Estimates, from a fitted model

Columns: ML-estimated Young's modulus [GPa]; ML-estimated enthalpy of formation [eV/atom]; ML-estimated thermal conductivity [W/(m K)]; ML-estimated highest phonon frequency [cm⁻¹]
Ti₃Si₀.₆Sn₀.₄C₂: 305 -0.88 31 680
RbGePO₅: 116 -2.38 2.4 1200
B1.97Mo0.95Ir0.05: 464 -0.42 55 870
Ti0.5Ta0.5C: 524 -0.92 42 690
Nb3Al0.2Zn0.8C2: 297 -0.59 14 650
Al2Ru2O7 (Fd-3m): 287 -2.17 8 780
Fe₃.₅Ge₀.₅N₀.₉₅: 197 -0.10 6.1 630
Y2Te3: 55 -1.61 1.7 180
Dy₂Ni₀.₈₇As₀.₃Si₂.₆₅: 170 -0.90 12 400
EuSn₄Ir: 95 -0.55 4.8 200
Y₂Al₉V₃C₃O₃₀: 143 -2.88 3.2 1400
TiNb₂Ge₂RuC: 254 -0.64 8 570
Zr₃AlC: 208 -0.70 18 570
Ba3Na9Sn4: 30.6 -0.40 0.9 180
Sr(HO)₂ (No. 164): 48.1 -2.01 8 3900
TbFe₀.₉Sc₀.₁O₃: 218 -2.92 4.0 660